Predictions of a model fitted to DFT for known or invented materials (not calculations)

ML-r²SCAN gives tetragonal SrNb2Ru2 (space group I4/mmm) a plasma frequency of 3.53 eV.
ML-r²SCAN predicts that cubic Hf14Fe2SbAs4 (space group I-43m) has a plasma frequency of 1.79 eV.
ML-r²SCAN gives tetragonal ScCrPd2 (space group P4/mmm) a plasma frequency of 3.54 eV.
ML-r²SCAN gives orthorhombic ScHfPt4Ge2 (space group Amm2) a plasma frequency of 3.34 eV.
ML-r²SCAN gives rhombohedral Sr2CaPd7Pt2 (space group R-3m) a plasma frequency of 2.86 eV.
ML-r²SCAN predicts that YZn9In6Ga2Ag16 (space group R-3) has a plasma frequency of 4.76 eV.
ML-r²SCAN gives monoclinic PdAu4Si (space group C2/m) a plasma frequency of 5.71 eV.
ML-r²SCAN predicts that Zr2Ti4ZnFe8As7 (space group C2) has a plasma frequency of 1.42 eV.
ML-r²SCAN predicts that cubic ScZn13 (space group Fm-3c) has a plasma frequency of 3.70 eV.
ML-r²SCAN gives monoclinic YRuCd11 (space group C2/m) a plasma frequency of 3.64 eV.
ML-r²SCAN gives Hf2Sc2NbNi2Ru (space group F-43m) a plasma frequency of 3.34 eV.
ML-r²SCAN gives monoclinic Ti8Mo2Mn (space group C2/m) a plasma frequency of 2.31 eV.
ML-r²SCAN predicts that tetragonal Mn4Ni15Mo (space group P4/mmm) has a plasma frequency of 3.17 eV.
ML-r2SCAN+rVV10 gives trigonal ZnTe2 (space group P-3m1) a plasma frequency of 6.12 eV.
ML-r²SCAN gives Ta4Si3 (space group I4/mcm) a plasma frequency of 3.31 eV.
ML-r²SCAN predicts that trigonal LaY7Ni7P16Pd (space group P-3m1) has a plasma frequency of 3.03 eV.